Estimates, from a fitted model

Columns: ML-estimated thermal conductivity [W/(m K)]; ML-estimated volume per atom [Å³ per atom]; ML-estimated rigidity [GPa]
GdMn4B3O10 (Cm): 2.31 10.83 50
Zr0.7Y0.3O1.926 (Fm-3m): 2.51 12.12 90
SrPr2PdO5: 2.23 14.49 63
ZrRuSn: 9.6 18.76 67
CuCr0.1Sn1.9S4: 1.21 21.2 24.0
Cs3AgF4: 0.55 24.1 9.8
ytterbium trihydride: 5.2 9.41 34.9
Zn0.7Mg0.3Se (P63mc): 3.89 23.6 23.2
Sc0.84Yb0.16FeO3: 5.1 10.83 81
GePS: 5.7 22.6 18.1
MgSiN1.84Cl0.16Yb0.02O0.03: 9.8 11.83 87
SrBaBiS3F: 0.78 25.3 24.6
Na2MnSi0.16Ge1.84Se6: 0.95 26.5 11.2
PtCo0.9Pb0.1O2: 124 10.77 97
MgCd7Se8: 2.86 27.6 15.1
TiBiBr7 (P21): 0.482 33.7 6.2